- rhombohedral Cs2RbAl3F12 [R-3m, rhombohedral]: ML-r²SCAN electron polaron binding energy 200 meV